Neural-network predictions (not calculations)

non-crystalline SiLaON (28.1 at.% Si, 12 at.% La, 31.1 at.% O and 28.7 at.% N); ML-r2SCAN+rVV10 (remark: a learned potential made the glass); avg. bond length: 2.072 angstrom
V19Cr2Co3W14 (space group P4/mmm, no. 123); ML-r2SCAN meta-GGA; interband ε2 at 1.5 eV: 33.0
La7Ni2Sb5Se3 (space group Imm2, no. 44); ML-r2SCAN meta-GGA; spin polarization ratio at the Fermi level: -21 %
CdGaSbTe (space group Pca21, no. 29), Mn dopant on a Sb site (Mn_Sb); ML-r2SCAN, against HSE06's band edges; deepest defect energy level (above the VBM or below the CBM, whichever is closer): 0.297 eV
cobalt antimonate (space group P321, no. 150); ML-r2SCAN meta-GGA; volume scaling exponent of the magnetic moment: -0.01
Y3LaMn2 (space group P4/mmm, no. 123); ML-r2SCAN meta-GGA; reflectance at 633 nm: 54.8 %
RaYMn2O5 (space group P4/mmm, no. 123); ML-r2SCAN+U; width of the hyperbolic region: 1.165 eV
Er2AuGa (space group Fm-3m, no. 225); ML-r2SCAN meta-GGA; Im(ε) at 633 nm: 15.3
YAg(WO4)2 (space group P21/m); ML-r2SCAN shifted to the HSE06 gap; photon energy hν at the 10 per micron onset of direct absorption: 4.40 eV
Sc6FeGa2 (space group P-62m, no. 189); ML-r2SCAN meta-GGA; unscreened free-carrier plasma energy ħω_p: 2.54 eV
VRu2 (space group Fd-3m, no. 227); ML-r2SCAN meta-GGA; energy advantage of parallel spin alignment over the best alternative arrangement: 3 meV per magnetic atom
Ra3MnNb2O9 (space group P-3m1, no. 164); ML-r2SCAN+U; energy separation to the next conduction band of the same spin: 0.13 eV
BeCdS2 (space group I-42d, no. 122); ML-r2SCAN + spin-orbit coupling; conduction-band spin-splitting coefficient α: 0.0586 eV Å
PdPo7O16 (space group C2); ML-r2SCAN meta-GGA; cohesive energy Ec: 3.59 eV/atom
LiNa2PdO2 (space group Pnnm, no. 58), temperature: 300 K; ML-r2SCAN meta-GGA; κph ∥ c: 3.9 W m-1 K-1
Y2GeSe4 (space group Fd-3m, no. 227), temperature: 300 K; ML-r2SCAN+rVV10; Γ_4ph as a percentage of Γ_total for heat-carrying phonons: 9.4
Mg14SrCoO16 (space group P4/mmm, no. 123); ML-r2SCAN+U shifted to the HSE06 gap; Abbe no.: 57.0
Y2IrGa6 (space group P-3m1, no. 164); ML-r2SCAN meta-GGA; ρλ: 16.4 ×10⁻¹⁶ Ω m²
Ni2CuAgAu6 (space group P1, no. 1); ML-r2SCAN meta-GGA; interband ε2 at 0.75 eV: 46.4
CdRu2Ir3 (space group P4mm, no. 99); ML-r2SCAN meta-GGA; crystal density: 16.5 g/cm³
Rb2CaOsO6 (space group P21/c, no. 14); ML-r2SCAN meta-GGA; cohesive energy Ec: 4.63 eV/atom
titanium diphosphide (space group Pnma, no. 62); ML-r2SCAN meta-GGA; smallest eigenvalue of the unscreened plasma frequency tensor: 1.72 eV
Co3Zn22 (space group C2/m); ML-r2SCAN meta-GGA; cohesive energy Ec: 1.93 eV/atom
NaWAsO6 (space group P3m1, no. 156); ML-r2SCAN shifted to the HSE06 gap; real part of the refractive index at 589 nm with the electric field perpendicular to c: 2.12